Rough figures, taken from calculations and perturbed at random.

Based on approximate HSE06 + spin-orbit coupling, the conduction band step from In₀.₇₅Ga₀.₂₅As to AlAs₀.₆₂₅Sb₀.₃₇₅ for the In₀.₇₅Ga₀.₂₅As/AlAs₀.₆₂₅Sb₀.₃₇₅ interface, coherently strained to (110)-oriented InP is estimated at 1.01 eV.
The predicted n-type Schottky barrier height for GaP(110) contacted by ErAu (remark: this method failed its lab check; 4f levels left out), using approximate r2SCAN with HSE06 band edges, is 0.9 eV.
What does approximate DFT-r2SCAN give for the pairing energy ((As_Si–V_Si)′ from As_Si• + V_Si′′, energy released on pairing) of As on a lattice site next to a lattice vacancy (AsSi–VSi) in Si-I (remark: the host may rearrange around v_Si(-2))? 1.64 eV.
We consider Si on Ga's site next to Si on Ga's site in zinc-blende GaAs (F-43m) (remark: at or just beyond a band edge in HSE06), for which the approximate DFT-HSE06 trap depth E_c − E_t (2+/+) is about -0.4 eV.
The short answer is that the approximate DFT-HSE06 pairing energy (p-type limit, E_F = E_v, energy released on pairing) for Al substituting for Si next to Cu in an interstitial position (Al_Si–Cuᵢ) in quartz (SiO₂) (No. 154) is about 1.41 eV.
For the ΔE_seg (bulk reference) for Sb_Si at the a-Ti₀.₅₀Si₀.₅₀/Si contact (plane 5, site 1, 4 Si neighbours, sample 14), the approximate r2SCAN (Ansatz, unrelaxed, k points: 2, spin orbit: False) value is -0.16 eV.
Approximate DFT-HSE06 pairing energy ((F_O–V_Hf)• from F_O• + V_Hf×, energy released on pairing) for F substituting for O next to a vacancy on the Hf sublattice (FO–VHf) in monoclinic HfZrO₄ (No. 7, alloy in an ordered configuration) (remark: F_O–v_Hf(+1) can rearrange into a lower defect; the host may rearrange around F_O–v_Hf(+1); F_O–v_Hf can rearrange into a lower defect; v_Hf(0) can rearrange into a lower defect; the host may rearrange around v_Hf(0); v_Hf can rearrange into a lower defect): 0.58 eV.
